Estimated by a model fitted to DFT

At the ML-estimated HSE06 level, a nearest-neighbor pair of Nb substituting for Hf and substitutional Nb on the Hf sublattice in monoclinic HfO2 [P21/c] (remark: shallow levels aren't counted) shows an energy of the 0/-1 transition above the valence band top of 4.45 eV.
At the ML-estimated HSE06 level, the C monovacancy in the first coordination shell of one Cl atom in an interstitial position in diamond (remark: shallow levels aren't counted) shows an energy of the -1/-2 transition above the valence band top of 5.29 eV.
According to ML-predicted HSE06, Sn substituting for Ge next to interstitial Ge in germanium (remark: shallow levels aren't counted) has a E(+2/0) − E_VBM of 0.46 eV.
At the surrogate HSE06 level, La on Zr's site next to Li on Zr's site in HfZrO4 [Pc] (an ordered alloy) (remark: shallow levels aren't counted) shows a +1/0 thermodynamic level (from VBM) of 0.54 eV.
At the ML-predicted HSE06 level, Si substituting for In directly beside Mo on the In sublattice in bixbyite In2O3 [Ia-3] (remark: shallow levels aren't counted) shows a +3/+2 charge-state transition energy above the VBM of 2.28 eV.
At the surrogate HSE06 level, the nearest-neighbour pair of Zn occupying one Zr site and the Ba-on-Zr substitution in m-ZrO2 (remark: shallow levels aren't counted) shows a transition level for 0/-2 relative to the VBM of 1.23 eV.
According to ML-estimated HSE06, an extra Mn atom between lattice sites and S occupying one O site on neighbouring sites in β-Ga2O3 [C2/m] (remark: shallow levels aren't counted) has a transition level above valence band (+3/+2) of 1.43 eV.
At the ML-predicted HSE06 hybrid DFT level, a complex of an interstitial vanadium atom and Be at the Si position in beta-trisilicon tetranitride (remark: shallow levels aren't counted) shows a transition level above valence band (-1/-2) of 5.36 eV.